Machine-learning estimates for possibly hypothetical materials (not simulated directly):

According to ML-r2SCAN meta-GGA, the (100) surface of C19H16O3 in P-1 has an E_vac − E_VBM of 5.23 eV.